According to ML-HSE06, orthorhombic Al1 Ca2 Ge2 Li1(0 0 1) surface in Pnma, no. 62 (from the bulk band edges) has an ionization potential of 2.29 eV.
At the ML-r2SCAN+U level, the (001) surface of SrMn(SO3)2 in P21/c (from the bulk band edges) shows an ionization potential of 6.59 eV.
According to ML-HSE06, tetragonal Mn4 Sn1 Te2(2 1 1) surface in I4/mmm, no. 139 (from the bulk band edges) has an ionization potential of 5.02 eV.
At the ML-r2SCAN+rVV10 level, the (103) surface of InBS3 in P-1 (from the bulk band edges) shows an ionization potential of 6.44 eV.
According to ML-r2SCAN+U, monoclinic Cu2 Mn3 O8(3 1 -1) surface in C2/m, no. 12 (from the bulk band edges) has an ionization potential of 6.80 eV.
At the ML-r2SCAN level, rhombohedral barium hexafluorosilicate(11-20) surface in R-3m, no. 166 (from the bulk band edges) shows an ionization potential of 9.33 eV.
According to ML-HSE06, the (001) surface of Mg3O(OH)2F2 in C2/m (from the bulk band edges) has an ionization potential of 6.53 eV.
At the ML-HSE06 level, orthorhombic As3 Nb1 O1 Sr3(0 1 0) surface in Pnma, no. 62 (from the bulk band edges) shows an ionization potential of 3.78 eV.